Surrogate-model predictions

At the ML-estimated HSE06 level, an As_O substitution beside Al in place of one Zn atom in crystalline InGaZnO4, with Ga and Zn ordered in rows shows a neutral binding energy of 1.39 eV.